Estimates, from a fitted model

# ML-estimated ionization energy IE of HgH5CCl3N2: 6.49 electron-volts